# Learned estimates of DFT results for real and hypothetical materials

formula & symmetry & case & theory & remark & trap level Et − Ev (0/1-) [eV] \\
\hline
InBS3 & Cc & Mg on In's site & ML-r2SCAN+rVV10 with HSE06 band edges & further charges may be stable & 0.70 \\